This document contains no calculations or measurements, only machine-learned estimates of what each named method would give. Some random noise has been added.

The ML-predicted HSE pairing energy (positive means attraction) for neutral defects for interstitial Pd next to interstitial W in zinc-blende SiGe (F-43m, an ordered alloy) is 0.67 eV.
The total binding energy (energy released on assembling the neutral cluster from isolated neutral defects) obtained with ML-predicted HSE for a vacant site bordered by two Zn and one Si in substitutional positions in diamond-cubic Ge (Fd-3m) is about 2.2 eV.
ML-predicted HSE cluster binding energy (isolated neutral vacancy and dopants minus the neutral cluster) for the vacancy-centred GeBV cluster in diamond cubic Si (No. 227): 1.2 eV.
Entry for an interstitial boron atom held at a complex of one vacancy and four Sn on adjoining lattice sites in elemental silicon: ML-predicted HSE trap binding energy (last interstitial only, all species neutral, positive if trapped) = 4.8 eV.
Evaluating the E_bind (neutral pair from neutral constituents, isolated defects minus complex) for the Be-O pair (Be_Si–O_Si) in diamond cubic Si with ML-predicted HSE gives 1.88 eV.
The ML-predicted HSE pairing energy (neutral pair from neutral constituents, energy cost of separating the pair) for Br(Si)-Mn(i) in zinc-blende SiGe (ordered alloy structure) is 1.8 eV.
[ML-predicted HSE] The E_bind (positive = bound) for neutral defects for the scandium–nitrogen complex (Sc(Si)–N(Si)) in zinc-blende Si0.5Ge0.5 (F-43m, an ordered alloy) is 1.3 eV.
The entry for a cadmium–aluminum defect pair (Cd_Si–Al_Ge) in zinc blende Si0.5Ge0.5 (ordered alloy phase) records the ML-predicted HSE binding energy of the complex (neutral pair from neutral constituents, energy cost of separating the pair) as about 0.3 eV.
Question: For the (Va_{Si}–Cu_{Ge}) defect complex in zinc-blende SiGe (ordered alloy structure), what is the binding energy (positive if they attract) (between neutral defects) in ML-predicted HSE? Answer: 1.6 eV.
With the ML-predicted HSE functional, the incremental binding energy (separate cluster and interstitial minus the combined complex, all neutral) for one fluorine atom in an interstitial position held at the vacancy-centred Sn4V cluster in α-germanium works out to about 0.8 eV.
Checked the ML-predicted HSE binding energy (positive if they attract) (between neutral defects) for the Li–W complex (Li<sub>Si</sub>–W<sub>i</sub>) in Si (elemental silicon) and got 2.6 eV.
Within the ML-predicted HSE approximation, the total vacancy-dopant binding energy for a single SbN2V defect in diamond-cubic Ge (Fd-3m) (remark: all defects neutral) takes the value 5.26 eV.
The ML-predicted HSE value of the pair binding energy (positive = bound) for neutral pair from neutral constituents for the Au-Re pair (Au_i–Re_Si) in zinc-blende SiGe (ordered alloy) is 1.1 eV.
Density functional theory with ML-predicted HSE puts the pairing energy for neutral defects (positive if bound) for the gold–barium complex (Au_Ge–Ba_Ge) in zinc blende SiGe (#216, alloy in an ordered configuration) at 1.3 eV.
Q: What is the ML-predicted HSE total binding energy (neutral cluster relative to all its separate neutral parts, positive if bound) for a vacancy with three Be and one Sn on neighbouring lattice sites in diamond-cubic germanium (Fd-3m, cubic)? A: 2.5 eV.
For the binding energy (positive if they attract) (between neutral defects) for a complex of a Hf interstitial and an Al interstitial (Hf<sub>i</sub>–Al<sub>i</sub>) in Si, the ML-predicted HSE value is about 1.0 eV.
This section concerns the N2V complex in α-Ge with one titanium atom in an interstitial position attached (remark: all defects neutral), whose interstitial-to-cluster binding energy in ML-predicted HSE is 3.8 eV.
